Properties predicted by machine learning for real and hypothetical materials (not first-principles results).

crystal & space group & theory & remark & result \\
\hline
melt-quenched amorphous Si24.6Al13.2O48.5N13.7 & - & ML-r²SCAN & a learned potential made the glass & predicted E_gap (incl. tail states) 3.83 eV \\
Y-Ta-Pt-Ga compound Y2TaPt4Ga3 & P-4m2, No. 115 & ML-r²SCAN & - & predicted VBM–CBM gap 0.00 eV \\